Surrogate-model predictions

crystal, space group, case, functional, result
monoclinic HfO2, -, Cr interstitial with substitutional F on the O site as its nearest neighbour, surrogate HSE06, binding energy (positive if they attract) (Fermi level at the host's own trapped hole's level) -0.84 eV
4H-SiC, P63mc, Mg_Si-Pt_Si pair, estimated HSE06, energy released by the reaction Mg_Si(0) + Pt_Si(+1) → Mg_Si–Pt_Si(+1) 0.73 eV
β-Ga2O3, -, C_O substitution next to substitutional Fe on the Ga sublattice, surrogate HSE06, binding energy (positive if they attract) (between neutral defects) 0.02 eV
α-Al2O3, -, Be on Al's site next to Sn on Al's site, ML-estimated HSE06, binding energy with pair and constituents neutral 5.53 eV